ML estimates for known or invented materials

With ML-r²SCAN, we obtain for Ti4Ga2GeC4O21 (space group P2) an isochoric specific heat at 298 K of 0.649 J/(g K).

Calculations on Co2Pd2Se7 (space group Fd-3m) with ML-r2SCAN+U yield an isochoric specific heat at 298 K of 0.292 J/(g K).

Calculations on NiSn7As4P4 (space group Cc) with ML-r2SCAN+rVV10 yield an isochoric specific heat at 298 K of 0.284 J/(g K).

With ML-r²SCAN, we obtain for Sr(O2)2 (space group P21/c) an isochoric specific heat at 298 K of 0.682 J/(g K).

Calculations on Zn2SbS3 (space group Cmc21) with ML-r²SCAN yield an isochoric specific heat at 298 K of 0.396 J/(g K).

With ML-r2SCAN+U, we obtain for GdAuO3 (space group Pnma) an isochoric specific heat at 298 K of 0.250 J/(g K).

Calculations on Mn4P6N12S (space group I-43m) with ML-r²SCAN yield an isochoric specific heat at 298 K of 0.572 J/(g K).

Calculations on Na5Nb3Co5Pd3O22 (space group C2/c) with ML-r2SCAN+U yield an isochoric specific heat at 298 K of 0.531 J/(g K).

With ML-r2SCAN+rVV10, we obtain for ordered Mg0.75Hg0.25S (space group P-43m) an isochoric specific heat at 298 K of 0.447 J/(g K).

Calculations on SrNi(BO3)2 (space group R-3) with ML-r²SCAN yield an isochoric specific heat at 298 K of 0.585 J/(g K).

With ML-r2SCAN+rVV10, we obtain for Ag4MnSe4 (space group I-42m) an isochoric specific heat at 298 K of 0.273 J/(g K).

With ML-r²SCAN, we obtain for cubic Laves phase ZrW2 an isochoric specific heat at 298 K of 0.156 J/(g K).

With ML-r²SCAN, we obtain for Sr3Ho2Cu2PtO10 (space group C2/m) an isochoric specific heat at 298 K of 0.343 J/(g K).

With ML-r²SCAN, we obtain for Y3Ag3TeS8 (space group R-3m) an isochoric specific heat at 298 K of 0.359 J/(g K).

With ML-r²SCAN, we obtain for perovskite LaErO3 an isochoric specific heat at 298 K of 0.296 J/(g K).

With ML-r2SCAN+rVV10, we obtain for Ca2ZnBiAs (space group Cmc21) an isochoric specific heat at 298 K of 0.278 J/(g K).

With ML-r²SCAN, we obtain for Sn2HSBrO2 (space group Cmm2) an isochoric specific heat at 298 K of 0.362 J/(g K).

With ML-r²SCAN, we obtain for Sr2Nb2O7 (space group C2/m) an isochoric specific heat at 298 K of 0.454 J/(g K).

Calculations on Sc4Ru2Sn5 (space group P2/m) with ML-r²SCAN yield an isochoric specific heat at 298 K of 0.266 J/(g K).

Calculations on TiGe2Br4F4 (space group R3) with ML-r2SCAN+U+rVV10 yield an isochoric specific heat at 298 K of 0.421 J/(g K).

Calculations on Na2MnSnO4 (space group P2/c) with ML-r2SCAN+U yield an isochoric specific heat at 298 K of 0.577 J/(g K).

With ML-r2SCAN+rVV10, we obtain for Cs3NaHBr5 (space group I-43m) an isochoric specific heat at 298 K of 0.280 J/(g K).

Calculations on La3N4H3 (space group I4mm) with ML-r²SCAN yield an isochoric specific heat at 298 K of 0.393 J/(g K).

Calculations on BaAgScS3 (space group Cmcm) with ML-r2SCAN+rVV10 yield an isochoric specific heat at 298 K of 0.363 J/(g K).

With ML-r²SCAN, we obtain for Ir3Ga7 (space group Im-3m) an isochoric specific heat at 298 K of 0.223 J/(g K).

With ML-r2SCAN+rVV10, we obtain for HfSeS (space group P21/m) an isochoric specific heat at 298 K of 0.239 J/(g K).

Calculations on Nb4GaZn (space group P-1) with ML-r²SCAN yield an isochoric specific heat at 298 K of 0.276 J/(g K).

With ML-r²SCAN, we obtain for ZnTaTiS4 (space group C2) an isochoric specific heat at 298 K of 0.373 J/(g K).

Calculations on RbSbO2 (space group P1) with ML-r2SCAN+rVV10 yield an isochoric specific heat at 298 K of 0.352 J/(g K).

With ML-r²SCAN, we obtain for Nb3SC2 (space group P63/mmc) an isochoric specific heat at 298 K of 0.353 J/(g K).

Calculations on Sc2Pt2SnTe (space group I-42d) with ML-r²SCAN yield an isochoric specific heat at 298 K of 0.195 J/(g K).

Calculations on CdFe2Te4 (space group Fd-3m) with ML-r2SCAN+rVV10 yield an isochoric specific heat at 298 K of 0.226 J/(g K).